| formula | symmetry | method | result |
|---|---|---|---|
| BaRuZn3 | I4/mmm, No. 139 | ML-r²SCAN | solar absorptance α_s (opaque) 57.7 % |
| Ca3ScTa6Fe21Cu8 | R3m, No. 160 | ML-r²SCAN | stiffness matrix element C33 246 GPa |